# Properties predicted by machine learning for possibly hypothetical materials

gold in copper at 550 K / ML-r²SCAN / Gibbs energy of GB segregation: -0.33 eV